Estimates from a network trained on simulations (not calculations):

Y₂HfMgInPd (C2), (10-1)-oriented surface; ML-DFT (r2SCAN); work function 3.39 eV
CuZn (Pm-3m), (221) surface; ML-DFT (r2SCAN); work function 4.50 eV
CrTe₂Mo₂O₇ (Cmmm), (010)-oriented surface; ML-DFT (r2SCAN); work function 4.60 eV
Lu₄B₃C₄ (C2/m), (201)-oriented surface; ML-DFT (r2SCAN); work function 3.09 eV
SrPtRu (P2₁2₁2), (001)-oriented surface; ML-DFT (LDA); work function 2.84 eV
SrTb₆Ga₂₂Pt₆ (I422), (100)-oriented surface; ML-DFT (r2SCAN); work function 3.94 eV
Ti₃Ni₄Al (R-3m), (0001)-oriented surface; ML-DFT (r2SCAN); work function 4.48 eV
PdTe₂ (R-3m), (0001)-oriented surface; ML-r2SCAN+rVV10; work function 4.90 eV